Calculated results with some random noise added

| Crystal | Symmetry | System | Theory | Remark | E_mig for 3D diffusion [eV] |
|---|---|---|---|---|---|
| rhombohedral LaAlO3 | R-3c, #167 | P diffusing interstitially, q = -1 | approximate HSE | r2SCAN's barrier changed by -0.32 eV from the smaller supercell to the larger, so it may not be converged in the cell's size | 0.55 |